Values estimated by a neural network for possibly hypothetical materials (not first-principles results):

Crystal  Space group  Functional  Result
monoclinic TaLa$_{12}$Sb$_{3}$O$_{28}$  C2/m  ML-DFT-r2SCAN  hole mass 6.5 m_e
GePaS4  I222  an ML model of a calculation of effective masses (r2SCAN on HSE06's structure, without spin-orbit coupling)  mean hole mass 14.0 mₑ
cubic francium sodium gallium fluoride (Fr$_{2}$NaGa$_{3}$F$_{12}$)  P$\bar{4}$3m  ML-DFT-r2SCAN  hole mass 17.5 m_e
Cs₄K₃RbCe₂Se₈  C2/m  ML-r2SCAN+rVV10  hole mass 4.5 m_e